Task: estimate the ML-r²SCAN+U result for CrInGe2Ir2O8 (space group P-1) (at 300 K).
Answer: phonon frequency below which 50% of the heat is carried 52.6 cm-1

Q: What does ML-r²SCAN+rVV10 give for FrNaH2 (space group R-3m)?
A: The effective mass of holes in the a–b plane is 1.10 m_e.